monolayer GaSe on AuIn2(111) | ML-r2SCAN+rVV10 with HSE06 band edges (remark: this method failed a lab check) | ΦBn: 0.77 eV
Ag(111)/monolayer ZrS2 junction | ML-r2SCAN+rVV10 with HSE06 band edges (remark: this method failed a lab check) | ΦBn: 0.29 eV
Pt(100)/monolayer MoSi2N4 junction | ML-r2SCAN+rVV10 with HSE06 band edges (remark: this method failed a lab check) | ΦBn: 1.31 eV
Cu3Au(111)/monolayer TiS3 junction | ML-r2SCAN+rVV10 with HSE06 band edges (remark: this method failed a lab check) | ΦBn: 0.19 eV
Ti3C2Cl2/monolayer InSe junction | ML-r2SCAN+rVV10 with HSE06 band edges (remark: this method failed a lab check) | ΦBn: 0.56 eV
Mg(0001)/monolayer SnS2 junction | ML-r2SCAN+rVV10 with HSE06 band edges (remark: this method failed a lab check) | ΦBn: 0.50 eV
HfN(100)/monolayer SnSe2 junction | ML-r2SCAN+rVV10 with HSE06 band edges (remark: this method failed a lab check) | ΦBn: 0.00 eV
Cu3Au(111)/monolayer SnS2 junction | ML-r2SCAN+rVV10 with HSE06 band edges (remark: this method failed a lab check) | ΦBn: 0.18 eV
Sb(0001)/monolayer Bi2Te3 junction | ML-r2SCAN+rVV10 with HSE06 band edges (remark: this method failed a lab check) | ΦBn: -0.66 eV
NiSi2(110)/monolayer α-In2Se3 (tetrahedral In down) junction | ML-r2SCAN+rVV10 with HSE06 band edges (remark: this method failed a lab check) | ΦBn: 0.57 eV
Pb(100)/monolayer SnSe2 junction | ML-r2SCAN+rVV10 with HSE06 band edges (remark: this method failed a lab check) | ΦBn: 0.06 eV
ZrSiTe/monolayer ZrSe2 junction | ML-r2SCAN+rVV10 with HSE06 band edges (remark: this method failed a lab check) | ΦBn: 0.28 eV
monolayer ZrS3 on VS2 | ML-r2SCAN+rVV10 with HSE06 band edges (remark: this method failed a lab check) | ΦBn: 0.95 eV
Rh(111)/monolayer HfS2 junction | ML-r2SCAN+rVV10 with HSE06 band edges (remark: this method failed a lab check) | ΦBn: 0.55 eV
Ru(11-20)/monolayer GeSe junction | ML-r2SCAN+rVV10 with HSE06 band edges (remark: this method failed a lab check) | ΦBn: 0.86 eV
W(100)/monolayer GaTe junction | ML-r2SCAN+rVV10 with HSE06 band edges (remark: this method failed a lab check) | ΦBn: 1.20 eV